Surrogate-model predictions

Calculations on Reᵢ migration in zinc-blende AsB (charge state 0) with ML-predicted r2SCAN yield a migration barrier of 2.15 eV.
Calculations on Re migration by the interstitial mechanism in BN (P63/mmc) (hexagonal, charge +1) with ML-estimated r2SCAN yield a migration barrier of 0.59 eV.